{"compound": "Zr", "space_group": "P6/mmm", "system": "dilute Pt solute", "method": "ML-r²SCAN", "E_sol relative to the pure solute element [eV]": -1.4}
{"compound": "Cs3Sn2Br4Cl3", "space_group": "Imm2", "method": "ML-r2SCAN+rVV10", "hole effective mass mh* [m_e]": 0.18}
{"compound": "a-Si0.89Sc0.11O1.44N0.34", "method": "ML-r²SCAN", "remark": "a learned potential made the glass", "form. energy [eV per atom]": -2.6}
{"compound": "Cu with Fe in solid solution (750 K)", "method": "ML-r²SCAN", "GB segregation free energy [eV]": -0.1}